Output of a DFT surrogate for real and hypothetical materials (not simulated directly).

[ML-r²SCAN, quasi-harmonic to first order] Na4CrO4 (P-1): mean linear thermal expansion at 300 K by r2SCAN = 20 10⁻⁶/K
[ML-r²SCAN] In2P3 (No. 71): mean linear thermal expansion at 300 K = 11 ppm/K
[ML-r²SCAN, quasi-harmonic to first order] TcTi5O12 (No. 113): mean linear thermal expansion at 300 K by r2SCAN = 7 10⁻⁶/K
[ML-r²SCAN, quasi-harmonic to first order] IrYSi2 (No. 63): mean linear thermal expansion at 300 K by r2SCAN = 8 10⁻⁶/K
[ML-r²SCAN] NbCrO4 (No. 60): mean linear thermal expansion at 300 K = 5 ppm/K
[ML-r²SCAN, quasi-harmonic to first order] AlRhZrO5 (P21/c): mean linear thermal expansion at 300 K by r2SCAN = 4 10⁻⁶/K
[ML-r²SCAN, quasi-harmonic to first order] NaN3 (No. 58): mean linear thermal expansion at 300 K by r2SCAN = 39 10⁻⁶/K
[ML-r²SCAN+rVV10] Ga2InAlSb4 (No. 187): mean linear thermal expansion at 300 K = 6 ppm/K
[ML-r²SCAN] ZrAs (No. 174): mean linear thermal expansion at 300 K = 9 ppm/K
[ML-r²SCAN] TiZr6HfN4 (No. 119): mean linear thermal expansion at 300 K = 6 ppm/K
[ML-r²SCAN+rVV10] Ni9HfP4 (No. 25): mean linear thermal expansion at 300 K = 11 ppm/K
[ML-r²SCAN+rVV10, quasi-harmonic to first order] GeS (No. 160): mean linear thermal expansion at 300 K by r2SCAN = 13 10⁻⁶/K
[ML-r²SCAN] Pd13Ge2 (No. 2): mean linear thermal expansion at 300 K = 13 ppm/K
[ML-r²SCAN] Al5Mg (No. 1): mean linear thermal expansion at 300 K = 19 ppm/K
[ML-r²SCAN, quasi-harmonic to first order] PtP2 (Cm): mean linear thermal expansion at 300 K by r2SCAN = 5 10⁻⁶/K
[ML-r²SCAN] SnNiMg (No. 62): mean linear thermal expansion at 300 K = 15 ppm/K
[ML-r²SCAN+rVV10, quasi-harmonic to first order] BaDyMnFe12Te3S15 (Cmcm): mean linear thermal expansion at 300 K by r2SCAN = 11 10⁻⁶/K
[ML-r²SCAN] AgPd6Nb (No. 123): mean linear thermal expansion at 300 K = 12 ppm/K
[ML-r²SCAN, quasi-harmonic to first order] FeCu (R-3m): mean linear thermal expansion at 300 K by r2SCAN = 14 10⁻⁶/K
[ML-r²SCAN, quasi-harmonic to first order] AlGaPdO5 (No. 58): mean linear thermal expansion at 300 K by r2SCAN = 5 10⁻⁶/K
[ML-r²SCAN, quasi-harmonic to first order] Cu2TlMg2Ca2 (No. 160): mean linear thermal expansion at 300 K by r2SCAN = 20 10⁻⁶/K
[ML-r²SCAN] Zr2C (No. 164): mean linear thermal expansion at 300 K = 6 ppm/K
[ML-r²SCAN, quasi-harmonic to first order] Ti6CO2 (No. 58): mean linear thermal expansion at 300 K by r2SCAN = 7 10⁻⁶/K
[ML-r²SCAN] SrC8 (No. 70): mean linear thermal expansion at 300 K = 8 ppm/K